ML estimates for real and hypothetical materials.

Task: estimate the ML-r2SCAN result for CaCoIn4 (Cmcm).
Answer: permittivity at 633 nm (ε2) 25

Q: What does ML-r2SCAN give for tetragonal Ti2Ni9In (P4/mmm)?
A: The permittivity at 633 nm (ε2) is 38.

Task: estimate the ML-r2SCAN result for Zn2Rh3CdSi4 (P-4m2).
Answer: permittivity at 633 nm (ε2) 15

Q: What does ML-r2SCAN give for tetragonal Gd2MnZn5GaRh (P4/mmm)?
A: The permittivity at 633 nm (ε2) is 20.

Q: What does ML-r2SCAN give for monoclinic Sr9Co7Si4Ge21 (Cm)?
A: The permittivity at 633 nm (ε2) is 19.

Task: estimate the ML-r2SCAN result for orthorhombic CaCd14Ag4SnSb2 (Amm2).
Answer: permittivity at 633 nm (ε2) 26

Task: estimate the ML-r2SCAN result for Na2ErMg2Hg8Pd8 (P4/mmm).
Answer: permittivity at 633 nm (ε2) 12

Task: estimate the ML-r2SCAN result for Zr5PdAu4 (P4/mmm).
Answer: permittivity at 633 nm (ε2) 9

Task: estimate the ML-r2SCAN result for monoclinic Ca2Zn5Ga4Pt6Au (P21/m).
Answer: permittivity at 633 nm (ε2) 16

Q: What does ML-r2SCAN give for GaRu2Zn2 (P4/mbm)?
A: The permittivity at 633 nm (ε2) is 21.

Q: What does ML-r2SCAN give for La3NiZn3Ge2 (P-62m)?
A: The permittivity at 633 nm (ε2) is 24.

Task: estimate the ML-r2SCAN result for MgGd6Sn (C2/m).
Answer: permittivity at 633 nm (ε2) 17

Task: estimate the ML-r2SCAN result for tetragonal KMg4Al3 (P4/mmm).
Answer: permittivity at 633 nm (ε2) 33

Q: What does ML-r2SCAN give for orthorhombic La2Co9PtAu2 (Cmc21)?
A: The permittivity at 633 nm (ε2) is 22.

Task: estimate the ML-r2SCAN result for tetragonal Pt2RuSc3 (P4/mmm).
Answer: permittivity at 633 nm (ε2) 12

Task: estimate the ML-r2SCAN result for monoclinic Ir8In2Zn (C2/m).
Answer: permittivity at 633 nm (ε2) 36

Task: estimate the ML-r2SCAN result for triclinic MgGaSn (P-1).
Answer: permittivity at 633 nm (ε2) 32

Task: estimate the ML-r2SCAN result for WRu3Ga2 (P4/mmm).
Answer: permittivity at 633 nm (ε2) 24

Q: What does ML-r2SCAN give for triclinic Sc4B3Ga4 (P-1)?
A: The permittivity at 633 nm (ε2) is 20.

Task: estimate the ML-r2SCAN result for Sc3InB4 (Pmmm).
Answer: permittivity at 633 nm (ε2) 13

Task: estimate the ML-r2SCAN result for tetragonal CaLaPd5Si2 (P4/mmm).
Answer: permittivity at 633 nm (ε2) 19

Q: What does ML-r2SCAN give for tetragonal Y3NiAl3 (P4/mmm)?
A: The permittivity at 633 nm (ε2) is 19.

Task: estimate the ML-r²SCAN+rVV10 result for rhombohedral SrZr4Se8 (R-3m).
Answer: permittivity at 633 nm (ε2) 5

Q: What does ML-r2SCAN give for orthorhombic Ca2Pd2Mg (Immm)?
A: The permittivity at 633 nm (ε2) is 8.

Task: estimate the ML-r2SCAN result for Ta2GeC (R3m).
Answer: permittivity at 633 nm (ε2) 22

Q: What does ML-r2SCAN give for rhombohedral Ca2Ga5Ni9IrAu2 (R-3m)?
A: The permittivity at 633 nm (ε2) is 17.

Task: estimate the ML-r2SCAN result for hexagonal Sr2Zn6As3 (P-62m).
Answer: permittivity at 633 nm (ε2) 14

Task: estimate the ML-r²SCAN+U result for cubic Sr2FeZrO6 (Fm-3m).
Answer: permittivity at 633 nm (ε2) 0

Task: estimate the ML-r2SCAN result for tetragonal Ta7SiNi14Ir8Pt (P4/mmm).
Answer: permittivity at 633 nm (ε2) 34

Task: estimate the ML-r2SCAN result for hexagonal CaSSi (P63/mmc).
Answer: permittivity at 633 nm (ε2) 6

Q: What does ML-r2SCAN give for trigonal HfRu4Nb (P-3m1)?
A: The permittivity at 633 nm (ε2) is 38.

Task: estimate the ML-r2SCAN result for monoclinic Mg3GaSn2 (C2/c).
Answer: permittivity at 633 nm (ε2) 29